{"formula": "rubidium yttrium vanadium chloride (RbYVCl6)", "sg": "P-31c", "xc": "ML-r2SCAN+U+rVV10", "hole effective mass mp* [mₑ]": 46}
{"formula": "copper manganese fluoride (CuMnF5)", "sg": "P21/c", "xc": "ML-r2SCAN+U", "hole effective mass mp* [mₑ]": 4}
{"formula": "Si38.9Zr2.5O10.6N48.1 glass", "xc": "ML-r2SCAN", "remark": "a learned potential made the glass", "static relative permittivity": 9}
{"formula": "Ge4 P4 S12 Te3", "sg": "C2/c", "case": "(1 1 -1) surface plane, from the bulk band edges", "xc": "ML-HSE06", "ionization energy [eV]": 6.1}
{"formula": "Ca5 La5 Pb3 Se2 Sn3", "sg": "P1", "xc": "ML-r2SCAN", "compression modulus [GPa]": 47}
{"formula": "cesium zinc hafnium sulfide (Cs2ZnHfS4)", "sg": "P21", "case": "neutral Zn vacancy, Zn-rich", "xc": "ML-r2SCAN", "E_form [eV]": 3.6}
{"formula": "YAu2Ga", "sg": "R-3m", "case": "(0001) surface", "xc": "ML-r2SCAN+rVV10", "surface formation energy [J/m²]": 1.3}
{"formula": "hexagonal Si3N4(10-10) covered by BaS(100), coincidence cell 2", "xc": "ML-r2SCAN+rVV10", "remark": "this method failed a lab check", "work of separation W_sep [J/m²]": 1.4}